According to ML-r²SCAN, TaNi2 on an InP (100) substrate has an interface energy per unit area of 0.49 J/m².
According to ML-r²SCAN, NiSi2 on a F-terminated diamond (100) substrate has an interface energy per unit area of -2.99 J/m².
At the ML-r²SCAN level, WC on SiGe(110) shows an interface energy per unit area of 2.44 J/m².
According to ML-r²SCAN, VPd2 on Si(001), with segregated Au has an interface energy per unit area of -0.43 J/m².